Surrogate-model predictions

| Compound | Case | Method | Complex binding energy for total charge -2 [eV] |
|---|---|---|---|
| polar orthorhombic HfO2 | P on O's site next to Ta on Hf's site | ML-predicted HSE06 | 0.61 |